Estimated by a model fitted to DFT

We ran estimated HSE06 on Ba on B's site next to Zn on B's site in h-BN (space group P63/mmc) and found that its complex binding energy ((Ba_{B}–Zn_{B})⁻ formed from Ba_{B}⁰ + Zn_{B}⁻, positive if bound) is 0.9 eV.
We ran surrogate HSE06 on Hf on Al's site next to Mo on Al's site in α-Al2O3 (space group R-3c) and found that its complex binding energy ((Hf_{Al}–Mo_{Al})⁻ formed from Hf_{Al}⁰ + Mo_{Al}⁻, positive if bound) is 1.64 eV.